Surrogate-model predictions for materials that may not exist:

## Co3Pd5 (#123)
ML-r²SCAN results
remark: without LO-TO splitting
highest zone-center phonon: 246 cm⁻¹

## V4SeS3 (#164)
ML-r²SCAN results
remark: without LO-TO splitting
highest zone-center phonon: 347 cm⁻¹

## YAu2Ge (#194)
ML-r²SCAN results
remark: without LO-TO splitting
highest zone-center phonon: 173 cm⁻¹

## CaYAgO3 (P21/m)
ML-r2SCAN+rVV10 results
remark: without LO-TO splitting
highest zone-center phonon: 599 cm⁻¹

## CdZn2O3 (#36)
ML-r2SCANh results
remark: without LO-TO splitting
highest zone-center phonon: 547 cm⁻¹

## Cu2GeSnSe2S2 (Fmm2)
ML-r²SCAN results
remark: without LO-TO splitting
highest zone-center phonon: 309 cm⁻¹

## La4MgFe3O12 (P-1)
ML-r2SCAN+U results
remark: without LO-TO splitting
highest zone-center phonon: 653 cm⁻¹

## Na3Y2MoO6 (C2/m)
ML-r2SCAN+U results
remark: without LO-TO splitting
highest zone-center phonon: 554 cm⁻¹

## AuGa3O6 (#2)
ML-r²SCAN results
remark: without LO-TO splitting
highest zone-center phonon: 762 cm⁻¹

## Sr2Y2Al3TaO12 (#1)
ML-r2SCAN0 results
remark: without LO-TO splitting
highest zone-center phonon: 851 cm⁻¹

## BeSc2GeO6 (Pnma)
ML-r²SCAN results
remark: without LO-TO splitting
highest zone-center phonon: 900 cm⁻¹

## SrNbO2N (Pmc21)
ML-r²SCAN results
remark: without LO-TO splitting
highest zone-center phonon: 955 cm⁻¹

## Mg6WN8Se (#6)
ML-r²SCAN results
remark: without LO-TO splitting
highest zone-center phonon: 1023 cm⁻¹

## Li14P2O3N6 (#147)
ML-r²SCAN results
remark: without LO-TO splitting
highest zone-center phonon: 988 cm⁻¹

## La3Y2Zr5F35 (#2)
ML-r2SCAN0 results
remark: without LO-TO splitting
highest zone-center phonon: 649 cm⁻¹

## Rb2WO2F4 (P-1)
ML-r²SCAN results
remark: without LO-TO splitting
highest zone-center phonon: 979 cm⁻¹

## Lu2ZnSb2TeSe6 (P-1)
ML-r2SCAN+rVV10 results
remark: without LO-TO splitting
highest zone-center phonon: 217 cm⁻¹

## SrVO3F (#14)
ML-r²SCAN results
remark: without LO-TO splitting
highest zone-center phonon: 967 cm⁻¹

## Y5Sb3As2 (#225)
ML-r2SCAN+rVV10 results
remark: without LO-TO splitting
highest zone-center phonon: 201 cm⁻¹

## In2Te2S (#12)
ML-r2SCAN+rVV10 results
remark: without LO-TO splitting
highest zone-center phonon: 334 cm⁻¹

## Rb3Na2AgN2F21 (#51)
ML-r2SCAN+rVV10 results
remark: without LO-TO splitting
highest zone-center phonon: 1192 cm⁻¹

## RaIn2O4 (#193)
ML-r²SCAN results
remark: without LO-TO splitting
highest zone-center phonon: 576 cm⁻¹

## Cs3As2Cl9 (#164)
ML-r2SCAN+rVV10 results
remark: without LO-TO splitting
highest zone-center phonon: 307 cm⁻¹

## Sr2AlAsO6 (#15)
ML-r²SCAN results
remark: without LO-TO splitting
highest zone-center phonon: 798 cm⁻¹